1. Ca3BiN (110) grown on SnSe (100) [Pnma]: ML-r²SCAN+rVV10 with HSE06 band edges valence-band edge of Ca3BiN above that of SnSe 1.3 eV
2. AgLaOS (001) grown on rhombohedral Al2O3 (01-12), fit 3: ML-r²SCAN+rVV10 with HSE06 band edges valence-band edge of AgLaOS above that of Al2O3 2.8 eV
3. Fm-3m LiH(100) on Pmn21 Ag3PS4(100): ML-r²SCAN+rVV10 with HSE06 band edges valence-band edge of LiH above that of Ag3PS4 0.2 eV
4. Bi2GeO5 (110) grown on Ge (111): ML-r²SCAN+rVV10 with HSE06 band edges valence-band edge of Bi2GeO5 above that of Ge -2.9 eV
5. ScPdSb (100) grown on CaO (100): ML-r²SCAN+rVV10 with HSE06 band edges valence-band edge of ScPdSb above that of CaO 2.9 eV
6. P63/mmc BaNiO3(10-10) on Fd-3m Si(110): ML-r²SCAN+rVV10 with HSE06 band edges valence-band edge of BaNiO3 above that of Si -1.8 eV
7. R-3m RbDyS2(11-20) on P4/nmm LaSF(001): ML-r²SCAN+rVV10 with HSE06 band edges (remark: 4f levels left out) valence-band edge of RbDyS2 above that of LaSF 0.6 eV
8. CeO2 (111) grown on CuGaS2 (110): ML-r²SCAN+rVV10 with HSE06 band edges valence-band edge of CeO2 above that of CuGaS2 -2.1 eV
9. PbTi3O7 (100) grown on Sr3P2O8 (01-12): ML-r²SCAN+rVV10 with HSE06 band edges valence-band edge of PbTi3O7 above that of Sr3P2O8 1.4 eV
10. YTaO4 (11-1) grown on K2O (111): ML-r²SCAN+rVV10 with HSE06 band edges valence-band edge of YTaO4 above that of K2O -4.6 eV
11. B (11-20) grown on CuInSe2 (110): ML-r²SCAN+rVV10 with HSE06 band edges valence-band edge of B above that of CuInSe2 0.7 eV
12. GeS (100) grown on Sr3V2O8 (01-12), fit 2: ML-r²SCAN+rVV10 with HSE06 band edges valence-band edge of GeS above that of Sr3V2O8 3.1 eV
13. SrMoO4 (001) grown on RuAl2 (001): ML-r²SCAN+rVV10 with HSE06 band edges valence-band edge of SrMoO4 above that of RuAl2 -4.7 eV
14. AlF3 (01-12) grown on Mg3NF3 (100): ML-r²SCAN+rVV10 with HSE06 band edges valence-band edge of AlF3 above that of Mg3NF3 -5.0 eV
15. SrZn2P2 (10-11) grown on GdTaO4 (001): ML-r²SCAN+rVV10 with HSE06 band edges (remark: 4f levels left out) valence-band edge of SrZn2P2 above that of GdTaO4 4.5 eV
16. SrZn2P2 (0001) grown on WSe2 (0001), fit 2: ML-r²SCAN+rVV10 with HSE06 band edges valence-band edge of SrZn2P2 above that of WSe2 0.4 eV
17. hexagonal BN (0001) grown on Rb2S3 (110): ML-r²SCAN+rVV10 with HSE06 band edges valence-band edge of BN above that of Rb2S3 -2.4 eV
18. P-421m BaSe3(001) on R-3m Bi2Se3(0001): ML-r²SCAN+rVV10 with HSE06 band edges valence-band edge of BaSe3 above that of Bi2Se3 -0.7 eV
19. NaF (100) grown on PbI2 (0001) [4H polytype]: ML-r²SCAN+rVV10 with HSE06 band edges valence-band edge of NaF above that of PbI2 -2.0 eV
20. Fm-3m MgS(100) on P21/c TlAsS2(001): ML-r²SCAN+rVV10 with HSE06 band edges valence-band edge of MgS above that of TlAsS2 -0.2 eV
21. CoAsS (010) grown on InAs (110): ML-r²SCAN+rVV10 with HSE06 band edges valence-band edge of CoAsS above that of InAs -0.4 eV
22. CsICl2 (11-20) grown on monoclinic BaGeO3 (100), fit 3: ML-r²SCAN+rVV10 with HSE06 band edges valence-band edge of CsICl2 above that of BaGeO3 0.5 eV
23. SrCaSi (100) grown on PtP2 (100): ML-r²SCAN+rVV10 with HSE06 band edges valence-band edge of SrCaSi above that of PtP2 0.2 eV
24. RbTmS2 (0001) grown on Sb2Te3 (0001): ML-r²SCAN+rVV10 with HSE06 band edges (remark: 4f levels left out) valence-band edge of RbTmS2 above that of Sb2Te3 0.3 eV